compound; space group; case; method; remark; result
Pmc21 AlGaN2(010) [wurtzite (10-10)] on P-43m Cu3TaSe4(100); -; -; ML-r2SCAN+rVV10 with HSE06 band edges; -; valence offset (film less substrate) -0.7 eV
CrInMgS4; Imma, No. 74; Cr_i center, at the chemical potential limit most favorable to the defect; ML-r2SCAN+rVV10 with HSE06 band edges; further charges may be stable; formation energy with Fermi level in mid gap 1.7 eV